Machine-learning estimates, not calculations

Formula & Symmetry & Case & Functional & Remark & Result \\
\hline
Al2O3 & C2/m & Co migration by the interstitial mechanism, θ-phase, charge +3 & ML-DFT (r2SCAN) & - & migration barrier 1.37 eV \\
diamond cubic Si & Fd-3m & interstitial Co next to interstitial H & surrogate hybrid DFT (HSE06) & - & binding energy of the complex for neutral pair from neutral constituents (isolated defects minus complex) 1.71 eV \\
m-hafnium oxide & - & complex formed by the F interstitial and a substitutional Mo impurity at the Hf site & estimated hybrid DFT (HSE06) & - & binding energy of the complex for neutral pair from neutral constituents (isolated defects minus complex) 2.33 eV \\
hexagonal boron nitride & - & complex formed by a substitutional Ga impurity at the N site and a substitutional Be impurity at the B site & surrogate hybrid DFT (HSE06) & shallow levels aren't counted & charge-state transition level (+/0) referenced to the VBM 2.4 eV \\
silicon carbide & P6$_3$mc & V$_{\mathrm{Si}}$-mediated Ba$_{\mathrm{Si}}$ diffusion, 4H, charge state +2 & estimated DFT (r2SCAN) & - & migration barrier 5.26 eV \\
α-quartz germanium dioxide & P3$_1$21 & complex formed by the Mn interstitial and a substitutional Mo impurity at the Ge site & ML-predicted hybrid DFT (HSE06) & shallow levels aren't counted & charge-state transition level (0/-) referenced to the VBM 5.15 eV \\
ZrO2 & P42/nmc & He migration by the interstitial mechanism, tetragonal, charge 0 & ML-predicted DFT (r2SCAN) & - & migration barrier 1.29 eV \\
Cu2O & Pn-3m & Ta migration by the interstitial mechanism, cuprite, charge +5 & surrogate DFT (r2SCAN) & - & migration barrier 1.37 eV \\